Estimated by a model fitted to DFT

ML-r²SCAN+rVV10 run on MoO2(100) (P21/c) on top of ZnTe(110) (F-43m) (remark: this method failed a lab check: work of separation) finished: work of separation = 0.46 J m-2
ML-r²SCAN+rVV10 run on Hf5Te4(100) (I4/m) on top of Cu3Au(100) (Pm-3m) finished: work of separation = 1.58 J m-2
ML-r²SCAN+rVV10 run on HfMo2(111) (Fd-3m) on top of Rh(111) (Fm-3m) finished: work of separation = 5.98 J m-2
ML-r²SCAN+rVV10 run on Ag(111) (Fm-3m) on top of SrHg(110) (Pm-3m) finished: work of separation = 1.66 J m-2
ML-r²SCAN+rVV10 run on PdSi(011) (Pnma) on top of Ni2Si(100) (Pnma) finished: work of separation = 3.2 J m-2
ML-r²SCAN+rVV10 run on Co2Si(100) (Pnma) on top of CrSBr(001) (Pmmn) (remark: this method failed a lab check: work of separation) finished: work of separation = 0.67 J m-2
ML-r²SCAN+rVV10 run on Ti2O(0001) (P-3m1) on top of ZnSb(010) (Pbca) (remark: this method failed a lab check: work of separation) finished: work of separation = 2.55 J m-2
ML-r²SCAN+rVV10 run on TaN(10-10) (P-6m2) on top of NiB(111) (Cmcm) finished: work of separation = 1.64 J m-2
ML-r²SCAN+rVV10 run on Fm-3m CoSi2(110) on Pm-3m NdB6(111) finished: work of separation = 2.14 J m-2
ML-r²SCAN+rVV10 run on Cr2AlC(0001) (P63/mmc) on top of MgB9N(0001) (R-3m) (remark: this method failed a lab check: work of separation) finished: work of separation = 4.94 J m-2
ML-r²SCAN+rVV10 run on Bi(0001) in contact with TiSi2(010) (C54 type) (remark: this method has passed no lab check, and failed one on pairs that react) finished: work of separation = 0.93 J m-2
ML-r²SCAN+rVV10 run on Fe3Al(110) (Fm-3m) on top of Nb2Se(001) (C2/m) finished: work of separation = 2.08 J m-2